Estimates, from a fitted model

Columns: ML-estimated atomic volume Ω [Å^3]; ML-estimated formation enthalpy [eV/atom]; ML-estimated Young's modulus [GPa]; ML-estimated bulk modulus [GPa]; ML-estimated characteristic Debye temperature [K]
CuH5C6S (P42/n) 11.24, 0.12, 19.6, 15, 278
Br2CO 24.9, -0.37, 10.8, 7.1, 128
Nb5S2 16.64, -0.68, 208, 190, 360
NaAs0.74Sb0.26S2 23.5, -0.68, 29.6, 23, 228
monoclinic CsMo2S8Y (C2/c, no. 15) 26.8, -1.04, 27.6, 21, 193
Na3YSi2O7 13.35, -3.01, 106, 78, 514
Ge2InLiO6 11.93, -2.04, 130, 100, 458
Rb2Cd(TeO3)2 18.30, -1.50, 48.3, 37, 231
K7Ag36Te22 26.0, -0.33, 29.8, 37, 138
monoclinic Al2As3Cs2 (P2_1/c, no. 14) 31.5, -0.72, 30.8, 22, 179
Bi8Cl14HfO2W2 26.9, -1.07, 32.0, 29, 142
Au2C2O8Sr 14.39, -1.33, 45.9, 39, 240
AlMnPd2 14.63, -0.67, 113, 140, 275
Cs0.2Li1.8HfC3ON3 15.03, -0.89, 46.6, 35, 286
Ge0.8Sn0.2SiTe3 30.5, -0.18, 30.0, 26, 163
hexagonal NaO7Sc3Si (P6_3, no. 173) 11.49, -3.50, 174, 140, 613
Al4As10MoSr6 26.0, -0.95, 73, 51, 261
Ba2CrAs2IrO4 17.42, -1.99, 109, 90, 276
Mn4NO15Y3 11.45, -2.50, 164, 150, 506
CsAl3 27.7, -0.10, 51, 33, 263
Be2Na7O22Rb3V6 14.82, -2.44, 55, 41, 355
CsNdS3Zn 27.9, -1.77, 46.2, 30, 216
MgSiSr 25.4, -0.45, 79, 46, 370
CaH2K2O9Se2 14.17, -1.63, 46.2, 35, 319